Crystal  Space group  Functional  Result
Mn2VCl6  C2/m, #12  ML-r2SCAN+U+rVV10  mean electron effective mass 2.57 electron masses
IrO2 on AlP(001)  -  ML-r²SCAN  interface energy -4.48 J/m²